Surrogate-model predictions

## orthorhombic NiB(010) on a cubic Ho₂O₃(110) substrate
ML-predicted r2SCAN+rVV10 results
remark: this method failed a lab check: work of separation
work of separation: 1.18 J/m2

## cubic LiTl(110) on a hexagonal Tc(101̄1) substrate
ML-predicted r2SCAN+rVV10 results
work of separation: 2.62 J/m2